Surrogate-model predictions

Si, Na_i–C_i / surrogate hybrid DFT (HSE06) / binding energy (positive if they attract) (C_i(-1) + Na_i(+1) + e⁻ → C_i–Na_i(-1)) 1.12 eV